Rough figures, taken from calculations and perturbed at random

HfO2 [Pca21], N(O) diffusing via V(O) in the +1 charge state, polar orthorhombic; approximate r2SCAN; migration barrier (along [0 0 1]) 1.45 eV